Estimates from a network trained on simulations for possibly hypothetical materials

Task: estimate the ML model of a dielectric-dependent hybrid + SOC result for the β-Al0.5Ga1.5O3/β-Al0.5In0.5GaO3 interface (substrate: β-Al1.25In0.25Ga0.5O3(001)) (remark: this method failed a lab check).
Answer: valence band offset ΔEv (positive if lower in β-Al0.5In0.5GaO3) -0.27 eV

Task: estimate the ML model of a dielectric-dependent hybrid + SOC result for La0.5Y0.5LuO3/Sr0.5Pb0.5ZrO3 on LaScO3(001) (remark: this method failed a lab check).
Answer: valence band offset ΔEv (positive if lower in Sr0.5Pb0.5ZrO3) -0.33 eV

Q: What does an ML model of a dielectric-dependent hybrid + SOC give for the barium titanate/NaNb0.75Sb0.25O3 interface (substrate: SmScO3(001)) (remark: this method failed a lab check)?
A: The valence band offset ΔEv (positive if lower in NaNb0.75Sb0.25O3) is 0.40 eV.

Task: estimate the ML model of a dielectric-dependent hybrid + SOC result for the β-In0.25Ga1.75O3/β-AlIn0.25Ga0.75O3 interface (substrate: β-Al1.25In0.25Ga0.5O3(−201)) (remark: this method failed a lab check).
Answer: valence band offset ΔEv (positive if lower in β-AlIn0.25Ga0.75O3) 0.21 eV

Task: estimate the ML model of a dielectric-dependent hybrid + SOC result for the silver tantalate/SrZr0.5Hf0.5O3 interface (substrate: LaInO3(001)) (remark: this method failed a lab check).
Answer: valence band offset ΔEv (positive if lower in SrZr0.5Hf0.5O3) 1.00 eV

Q: What does an ML model of a dielectric-dependent hybrid + SOC give for the β-Al0.25In0.5Ga1.25O3/β-Ga2O3 interface (substrate: β-Al0.25Ga1.75O3(010)) (remark: this method failed a lab check)?
A: The valence band offset ΔEv (positive if lower in β-Ga2O3) is 0.18 eV.

Task: estimate the ML model of a dielectric-dependent hybrid + SOC result for Sr0.5Pb0.5Ti0.75Ge0.25O3/AgTa0.5Sb0.5O3 on LaAlO3(001) (remark: this method failed a lab check).
Answer: valence band offset ΔEv (positive if lower in AgTa0.5Sb0.5O3) 0.81 eV

Task: estimate the ML model of a dielectric-dependent hybrid + SOC result for the lead titanate/Ba0.5Pb0.5SnO3 interface (substrate: Sr0.5Pb0.5Zr0.75Ti0.25O3(001)) (remark: this method failed a lab check).
Answer: valence band offset ΔEv (positive if lower in Ba0.5Pb0.5SnO3) 1.08 eV

Q: What does an ML model of a dielectric-dependent hybrid + SOC give for the potassium tantalate/sodium niobate interface (substrate: La0.5Bi0.5Al0.5Sc0.5O3(001)) (remark: this method failed a lab check)?
A: The valence band offset ΔEv (positive if lower in NaNbO3) is -0.09 eV.

Q: What does an ML model of a dielectric-dependent hybrid + SOC give for the lead zirconate/calcium zirconate interface (substrate: PrScO3(001)) (remark: this method failed a lab check)?
A: The valence band offset ΔEv (positive if lower in CaZrO3) is 1.25 eV.

Q: What does an ML model of a dielectric-dependent hybrid + SOC give for the strontium titanate/NaTa0.25Sb0.75O3 interface (substrate: KTaO3(001)) (remark: this method failed a lab check)?
A: The valence band offset ΔEv (positive if lower in NaTa0.25Sb0.75O3) is 0.79 eV.

Task: estimate the ML model of a dielectric-dependent hybrid + SOC result for the lead metastannate/Y0.5Bi0.5ScO3 interface (substrate: Sr0.5Pb0.5SnO3(001)) (remark: this method failed a lab check).
Answer: valence band offset ΔEv (positive if lower in Y0.5Bi0.5ScO3) -0.16 eV